Machine-learning estimates (not first-principles results).

Crystal, Symmetry, Case, Method, Frequency below which heat is carried (50%) [cm-1]
HfMgSc₂Te₆, No. 12, for T = 300 K, ML-r²SCAN+rVV10, 33.7
LaScGe2O7, C2, at 300 K, ML-DFT-r2SCAN, 61.3
Li₁₂MnO₇, No. 62, for T = 300 K, ML-r²SCAN+U, 79.9
BClN₂Sr₂, No. 62, for T = 300 K, ML-DFT-r2SCAN, 54.1
Bi₂Ga₃S₇, No. 36, for T = 300 K, ML-r²SCAN+rVV10, 23.9
AsAuK₂, No. 63, for T = 300 K, ML-r²SCAN+rVV10, 28.9
Ba₂CaS₃, No. 164, for T = 300 K, ML-r²SCAN+rVV10, 45.4
CrO₆PSb, No. 186, for T = 300 K, ML-r²SCAN+U, 74.8